Crystal	Symmetry	Functional	Result
Al2Be3N4	C2/c	ML-r2SCAN shifted to the HSE06 gap	direct absorption coefficient at 589 nm 0.0 per μm
Nb2MgRa3O9	P-3m1	ML-r2SCAN+SOC	r2SCAN+SOC band gap 3.23 eV